Estimated by a model fitted to DFT

tetragonal ZrO₂ (100) covered by hexagonal NbB₂ (101̄1) was studied in estimated r2SCAN+rVV10 (remark: this method failed a lab check: work of separation), where its work of separation equals 1.52 J/m².
monoclinic MoO₂ (010) covered by cubic ScSb (100) was studied in estimated r2SCAN+rVV10, where its work of separation equals 1.11 J/m².